compound  symmetry  method  me* [m_0]
CsGeMoPWO₁₁  P1̄  ML-r2SCAN+U  5
MnFeNbO₆  P4₂nm  ML-r2SCAN+U  2.4
NaLiCO3  P-62m  ML-r2SCAN meta-GGA  0.7
BaAl₂Te₄  Fdd2  ML-r2SCAN+rVV10  0.5
C19H17BrO2  P-1  ML-r2SCAN+rVV10  8
NaGa(SO₄)₂  C2/c  ML-r2SCAN meta-GGA  0.6
CsKBeCl₄  P2₁/m  ML-r2SCAN+rVV10  0.4
HgMoTe2  P-6m2  ML-r2SCAN+rVV10  0.5
C₁₇H₁₁VBr₃O₄  Pc  ML-r2SCAN+rVV10  11
RbGaSe₃  Cc  ML-r2SCAN+rVV10  1.1
Mn₂(HPO₃)F₂  Pnma  ML-r2SCAN+U  1.0
Cs₃Tl₂Cu₅Br₅Cl₅  Cmcm  ML-r2SCAN+rVV10  0.6
CsRb2Tl3B6Cl24  Pmc21  ML-r2SCAN+rVV10  2.5
AmMoO₄Cl  P2/m  ML-r2SCAN+U  13
Fr₂NaLaCl₆  Pmm2  ML-HSE06 hybrid DFT  15
Cu₂(TeO₃)₂·H₂O  P2₁/c  ML-r2SCAN meta-GGA  14